compound; space group; system; theory; remark; result
magnesium selenide MgSe; Fm-3m; Cr_Mg; an ML model of the study of a defect (r2SCAN, against HSE06's band edges); further charges may be stable; energy of formation of the defect with the Fermi energy at the gap centre, in the growth limit that favours it 0.29 eV
non-crystalline 56Ta2O5-17P2O5-14Nb2O5-13B2O3 (mol%); -; -; ML-r2SCAN+rVV10; a learned potential made the glass; E 74 GPa
aluminum thallium indium antimonide Al2Tl7In7Sb16; P-1; -; ML-r2SCAN and r2SCAN+rVV10; -; ε(0) 25.6
Pt2HgO6; Pbcn; (211) surface; ML-DFT (r2SCAN); -; work function 6.65 eV
gadolinium ruthenium oxide Gd4Ru3O12; Aea2; (0 1 0) facet; ML-DFT (r2SCAN); -; surface energy 1.33 J m⁻²
crystalline Pd3Ir on amorphous ZrO2 with 7 O/nm² between them; -; -; ML-DFT (r2SCAN); a learned potential made the glass; W_sep (unrelaxed) 1.88 J m⁻²
SrZr0.25Hf0.75O3/PbSnO3 on SrZr0.25Hf0.75O3(001); -; -; an ML model of a dielectric-dependent hybrid + SOC; this method failed a lab check; valence band offset E_v(first layer) − E_v(second layer) -1.01 eV
C22Fe3Ge8Ti28(1 2 0) surface; I4/m; -; ML-DFT (r2SCAN); -; surface energy 1.99 J m⁻²
Al2As6P2Si9Sr; P2/c; pair of P_Al and Al_P antisite defects, charge: 0; ML-r2SCAN+rVV10; -; swap energy ΔE_swap for two nearby atoms 2.45 eV
SiGe–Al0.6Ta0.4O1.9 interface; -; -; ML-r2SCAN with hybrid band edges; "a learned potential made the glass; this method failed a lab check"; conduction band offset E_c(insulator) − E_c(semiconductor) 1.52 eV
P3RbSi2; C2/c; H_i; ML-DD-RSH-CAM; further charges may be stable; charge-state transition level (0/1−) referenced to the VBM 1.49 eV
CeCuNi3RhTa2; Cm; -; ML-DFT (r2SCAN); -; B_0 171 GPa
rhombohedral B(10-11) covered by zinc-blende BN(111)A, coincidence cell 4; -; -; ML-r2SCAN+rVV10; this method failed a lab check; work of separation per unit area 4.77 J m⁻²
intermetallic Sr2Cu3Zn4Pd; P-4m2; -; ML-DFT (r2SCAN); -; shear modulus of elasticity 18.6 GPa
non-crystalline 77.3SiO2-11.7La2O3-11Ta2O5 (mol%); -; -; ML-DFT (r2SCAN); a learned potential made the glass; estimated E_gap (incl. tail states) 4.15 eV
intermetallic Er2Rh2Ga(0 1 0) surface; C2/c; -; ML-DFT (r2SCAN); -; surface energy 1.43 J m⁻²
Fm-3m PbTe(110) on I41/amd HfSiO4(101); -; -; ML-r2SCAN+rVV10 with HSE06 band edges; -; valence band offset E_v(film) − E_v(substrate) 3.11 eV
zinc thallium tin oxide ZnTl22SnO32; P-42m; -; ML-DFT (PBEsol); -; shear modulus of elasticity 29.3 GPa
yttrium silicide YSi2; Cmcm; (1 5 0) facet; ML-DFT (r2SCAN); -; work function 3.93 eV
non-crystalline 88.3GeO2-11.7Y2O3 (mol%); -; -; ML-DFT (r2SCAN); a learned potential made the glass; energy of formation per atom -2.39 eV/atom
CuAu2; I4/mmm; (101) surface; ML-DFT (r2SCAN); -; work function 4.87 eV
cubic ScN(100) contacted by body-centered cubic Mo(100); -; -; ML-r2SCAN+rVV10 with HSE06 band edges; this method failed a lab check; φ_Bn -0.01 eV
Sc2MnGe; P21/m; -; ML-DFT (r2SCAN); -; unscreened plasma frequency 2.06 eV
monolayer MoSSe (S side down) on Pb(111); -; -; ML-r2SCAN+rVV10 with HSE06 band edges; this method failed a lab check; φ_Bn 0.24 eV